Q: What does ML-r²SCAN+rVV10 and r²SCAN give for GaSiS3 (#162)?
A: The frequency of the strongest IR mode is 480 cm-1.

Task: estimate the ML-r²SCAN+U result for MgNiGe4O10 (#130).
Answer: energy separation to the next conduction band of the same spin 0.73 eV

Task: estimate the ML-r2SCAN result for CaSc2O4 (Fd-3m).
Answer: mass density 3.51 g/cc

Q: What does ML-r²SCAN+U give for Bi7Ru3O18 (#5)?
A: The E(VB) − E(VB−1) in the spin channel of the valence-band maximum is 0.026 eV.

Task: estimate the ML-r²SCAN+U result for Cs2LiTi2CF13 (#87).
Answer: density-of-states mass m_d* for holes 25.3 m_e

Task: estimate the ML-r²SCAN+rVV10 result for KNa2PuCl6 (C2/c).
Answer: density-of-states mass m_d* for holes 20.7 m_e

Q: What does ML-r²SCAN+U give for MgGaON (#29)?
A: The stiffness coefficient c66 is 65.7 GPa.

Q: What does ML-HSE06 give for CuAlOsO6 (#102)?
A: The predicted smallest valence-to-conduction band separation at the same k-point is 1.18 eV.